Estimates for ideal, clean interfaces

RhSi (110)/CuInSe<sub>2</sub> (110) interface by surrogate r²SCAN+rVV10 (remark: this method failed a lab check: work of separation) -> work of separation 1.19 J/m²
Au (110)/BiS<sub>2</sub> (10-1) interface by surrogate r²SCAN+rVV10 (remark: this method failed a lab check: work of separation) -> work of separation 1.19 J/m²
P-3m1 Sm2O2Se(01-11) on P-3m1 La2O2Se(01-11) by surrogate r²SCAN+rVV10 -> work of separation 1.31 J/m²
Mn<sub>2</sub>Au (001)/IrF<sub>3</sub> (10-14) interface by surrogate r²SCAN+rVV10 (remark: this method failed a lab check: work of separation) -> work of separation 3.77 J/m²
β-W (111)/Ba<sub>2</sub>NF (01-12) interface by surrogate r²SCAN+rVV10 (remark: this method failed a lab check: work of separation) -> work of separation 1.35 J/m²
Fd-3m YNi2(110) on Pm-3m TiRu(110) by surrogate r²SCAN+rVV10 -> work of separation 4.15 J/m²
Pnma NdScO3(100) on P4/nmm LaSF(001) by surrogate r²SCAN+rVV10 -> work of separation 0.94 J/m²
Fe (110)/YPt<sub>2</sub> (100) interface by surrogate r²SCAN+rVV10 -> work of separation 3.38 J/m²